| crystal | space group | system | method | remark | result |
|---|---|---|---|---|---|
| K3 O14 Ta2 Ti2 Tl3 | I4/mmm, #139 | O vacancy migration, path: the easiest | ML-r2SCAN on a learned potential's paths | - | migration energy ΔE<sub>m</sub> 0.79 eV |
| Hf3Si2Hg3Te9Pb4O46 | P63/mcm | - | ML-r2SCAN meta-GGA | - | modulus of elasticity in shear 52 GPa |
| As1 Mn1 Rh1 | P-62m, #189 | interchange of one Mn atom and one Rh atom, charge: 0 | ML-r2SCAN meta-GGA | - | ΔE for site exchange of a nearby atom pair 0.67 eV |
| Al1 Na1 S8 W2 | C2/c, #15 | - | ML-r2SCAN meta-GGA | without LO-TO splitting | highest phonon wavenumber at q = 0 (without LO–TO splitting) 525 cm^-1 |
| amorphous P58Nb42 oxide | - | - | ML-r2SCAN+rVV10 | a learned potential made the glass | formation energy per atom -2.51 eV per atom |
| IrO2 on Si(111), with segregated Au | - | - | ML-r2SCAN with HSE06 band edges | this method failed a lab check | electron injection barrier 0.48 eV |
| Cu/AlAs(110) Schottky junction | - | - | ML-r2SCAN meta-GGA | - | interfacial energy γ 1.20 J/m² |
| Mn2ScTaO6 | P21/c | (010) surface, from the bulk band edges | ML-r2SCAN+U | - | ionization potential 5.98 eV |
| Na1 P1 S4 Sr1(100) | P2<sub>1</sub>/m, #11 | - | ML-r2SCAN+rVV10 | - | surface energy γ 0.31 J/m² |
| a-Te-Ge-Se (32 at.% Ge and 8 at.% Se, balance Te) | - | - | ML-r2SCAN+D3 | a learned potential made the glass | formation energy per atom 0.04 eV per atom |
| Ag1 C1 Mo6 | P4mm, #99 | - | ML-r2SCAN meta-GGA | - | predicted E<sub>g</sub> 0.00 eV |
| Ag2 Au1 Cu1 F6 | P-1, #2 | - | ML-r2SCAN meta-GGA | - | hole effective mass 5.7 mₑ |
| a-IGZO (In:Zn:Ga = 41:32:27) | - | - | ML-r2SCAN+rVV10 | a learned potential made the glass | mass density (ρ) 6.09 g/cm^3 |
| Au3 Ge2 P7 Rh2 Sn1 Sr1 | P3<sub>2</sub>21, #154 | - | ML-r2SCAN meta-GGA | - | effective mass of electrons 0.273 mₑ |
| Li2 Si1 Te3 | Cc, #9 | point defect Ru<sub>Li</sub> | ML-r2SCAN+rVV10 with HSE06 band edges | further charges may be stable | trap level E<sub>t</sub> − E<sub>v</sub> (+/0) 0.83 eV |
| Hf1 Li1 N3 Ti1(100) | C2/c, #15 | - | ML-r2SCAN meta-GGA | - | surface energy γ 1.22 J/m² |
| Ga2 S4 Te1 | I4/m, #87 | at a temperature of 300 K | ML-r2SCAN meta-GGA | - | lattice thermal conductivity without isotope scattering 6.5 W/m-K |
| Co1 Mn2 Ru1 | Pmmm, #47 | - | ML-r2SCAN meta-GGA | - | predicted E<sub>g</sub> 0.00 eV |
| Os(10-10) on YbIn(100) | - | - | ML-r2SCAN+rVV10 | this method failed a lab check | ideal work of separation 3.81 J/m² |
| amorphous Co85Lu6B6Cu3 | - | - | ML-r2SCAN meta-GGA | a learned potential made the glass | formation energy per atom 0.05 eV per atom |
| TiFe2Co3 | Cmmm | - | ML-r2SCAN meta-GGA | - | free-carrier plasma frequency 4.30 eV |
| alpha-NaVO<sub>2</sub>(0001) | - | - | ML-r2SCAN meta-GGA | - | surface energy γ 1.13 J/m² |
| B6 Cs3 H12 I1 Se4 | Pm, #6 | at a temperature of 300 K | ML-r2SCAN meta-GGA | - | lattice thermal conductivity without isotope scattering 0.49 W/m-K |
| Gd2 Ge1 O5(1-31) | P1, #1 | - | ML-r2SCAN meta-GGA | - | ionization potential 6.14 eV |
| C<sub>14</sub>H<sub>26</sub>N<sub>2</sub>O<sub>8</sub>(100) | C2, #5 | - | ML-r2SCAN meta-GGA | - | surface energy γ 0.13 J/m² |
| neodymium ruthenate | Fd-3m, #227 | point defect Vac<sub>O</sub> (q = 0), oxygen-rich environment | ML-r2SCAN meta-GGA | - | energy of formation 4.04 eV |
| ScP/Cd<sub>2</sub>SeTe(001) Schottky junction | - | - | ML-r2SCAN meta-GGA | - | interfacial energy γ 0.20 J/m² |
| Mo<sub>3</sub>Ga/GaN(0001) Schottky junction | - | - | ML-r2SCAN with HSE06 band edges | this method failed a lab check | electron injection barrier 0.88 eV |
| K<sub>3</sub>Bi(0001) on InP(110) | - | - | ML-r2SCAN+rVV10 | this method failed a lab check | ideal work of separation 0.48 J/m² |
| K4 Mo2 P2 Pt1 S14 | C2, #5 | point defect Pt<sub>P</sub> | ML-HSE06 hybrid DFT | further charges may be stable | trap level E<sub>t</sub> − E<sub>v</sub> (+/0) 0.72 eV |
| C2 Cu1 Mn4 Zn1 | P-6m2, #187 | - | ML-r2SCAN meta-GGA | - | modulus of elasticity in shear 86 GPa |
| Ga2SiGeO7 | Amm2 | Ga on Si's site, in the growth that favours it most | ML-r2SCAN with HSE06 band edges | further charges may be stable | formation energy (E<sub>F</sub> = E<sub>g</sub>/2) 0.85 eV |